| formula | symmetry | case | method | remark | energy separation between the deepest defect level and the nearest band edge [eV] |
|---|---|---|---|---|---|
| inverse perovskite Ba3GeO | Pnma, #62 | point defect S_i | ML-r2SCAN+rVV10, against HSE06's band edges | - | 0.197 |
| KYS2 | R-3m, #166 | point defect P_S | ML-r2SCAN+rVV10, against HSE06's band edges | - | 1.41 |
| HfGeS3 | Pnma, #62 | point defect Pd_Hf | ML-r2SCAN+rVV10, against HSE06's band edges | - | 0.62 |
| SrNdAlGeO6 | P42/m, #84 | point defect Mg_i | ML-r2SCAN, against HSE06's band edges | 4f levels left out | 1.30 |
| Ag3Cu3P2S8 | P1, #1 | point defect Cr_Ag | ML-r2SCAN, against HSE06's band edges | - | 0.95 |
| Lu2Hf2O7 | C2/m, #12 | point defect F_i | ML-r2SCAN, against HSE06's band edges | - | 1.43 |
| LiSn2P3O10 | P21/c | Cu on P's site | ML-r2SCAN, against HSE06's band edges | - | 1.85 |
| Sn3Se2S | Cc, #9 | point defect As_Se | ML-r2SCAN+rVV10, against HSE06's band edges | - | 0.147 |
| CaGeO3 | C2/c, #15 | point defect P_i | ML-r2SCAN, against HSE06's band edges | - | 2.33 |
| ZrSnO4 | Cmmm, #65 | point defect C_i | ML-r2SCAN, against HSE06's band edges | - | 1.19 |
| Cu2In2TeS3 | C2, #5 | point defect Na_i | ML-r2SCAN, against HSE06's band edges | - | 0.120 |
| ErBiO3 | R3c, #161 | point defect Al_i | ML-r2SCAN, against HSE06's band edges | 4f levels left out | 1.61 |
| AgCuGaBS4 | I-4 | P on S's site | ML-r2SCAN+rVV10, against HSE06's band edges | - | 1.15 |
| InGaSb2 | P-4m2 | Co on Ga's site | ML-r2SCAN+rVV10, against HSE06's band edges | - | 0.092 |
| As2S3 | P21/c, #14 | point defect Si_As | ML-r2SCAN+rVV10, against HSE06's band edges | - | 1.15 |
| CdZn4Se4S | Imm2, #44 | point defect Ge_Se | ML-r2SCAN, against HSE06's band edges | - | 1.05 |